These calculated values have been blurred a little, so none is exact

Calculations on F(i)-Ge(Si) in 4H-silicon carbide with approximate DFT-HSE06 yield a pair binding energy for neutral defects (energy cost of separating the pair) of -0.03 eV.
Calculations on Ti(Hf)-In(Hf) in monoclinic hafnium oxide (space group P21/c) with approximate DFT-HSE06 yield a pair binding energy for neutral defects (energy cost of separating the pair) of 0.43 eV.
Calculations on C on Al's site next to Hf on Al's site in α-Al2O3 (space group R-3c) with approximate DFT-HSE06 (remark: C_Al–Hf_Al(0) has rearranged away from the named sites) yield a pair binding energy for neutral defects (energy cost of separating the pair) of 3.44 eV.
With approximate DFT-HSE06, we obtain for B on Si's site in β-Si3N4 (space group P63/m) a charge-state transition level (0/−) referenced to the VBM of 0.75 eV.
With approximate DFT-HSE06, we obtain for a vacancy of Zr next to interstitial H in HfZrO4 (space group Pc) (an ordered alloy) (remark: v_Zr–H_i(-5) may not be converged) a charge-state transition level (3−/5−) referenced to the VBM of 5.27 eV.